Q: What does ML-HSE06 + SOC give for In0.625Al0.375As0.375P0.625/MgS on GaAs(001) (remark: this method failed a lab check)?
A: The hole barrier from the first layer into the second is 2.29 eV.

Q: What does ML-HSE06 + SOC give for the Ge/Ge1−xSnx (x = 0.03125) interface, (001) orientation, at the in-plane lattice constant of GaAs (remark: this method failed a lab check)?
A: The hole barrier from the first layer into the second is -0.08 eV.

Q: What does ML-HSE06 + SOC give for In0.1875Ga0.8125Sb/InP on InP(110) (remark: this method failed a lab check)?
A: The hole barrier from the first layer into the second is 1.40 eV.

Task: estimate the ML-HSE06 + SOC result for the In0.1875Ga0.8125As0.5Sb0.5/InxAl1−xP (x = 0.8125) interface, (001) orientation, at the in-plane lattice constant of GaAs (remark: this method failed a lab check).
Answer: hole barrier from the first layer into the second 1.18 eV

Task: estimate the ML-HSE06 + SOC result for the In0.125Al0.4375Ga0.4375As/InxGa1−xP (x = 0.3125) interface, (001) orientation, at the in-plane lattice constant of AlAs0.5625P0.4375 (remark: this method failed a lab check).
Answer: hole barrier from the first layer into the second 0.35 eV

Task: estimate the ML-HSE06 + SOC result for InAs/In0.75Al0.25As0.125Sb0.875 on ZnTe(001) (remark: this method failed a lab check).
Answer: hole barrier from the first layer into the second -0.69 eV

Task: estimate the ML-HSE06 + SOC result for the InxGa1−xAs (x = 0.8125)/Al0.125Ga0.875As0.9375P0.0625 interface, (001) orientation, at the in-plane lattice constant of InP (remark: this method failed a lab check).
Answer: hole barrier from the first layer into the second 0.00 eV

Q: What does ML-HSE06 + SOC give for Si0.28125Ge0.71875/Si0.5Sn0.5 on Si(001) (remark: this method failed a lab check)?
A: The hole barrier from the first layer into the second is -0.19 eV.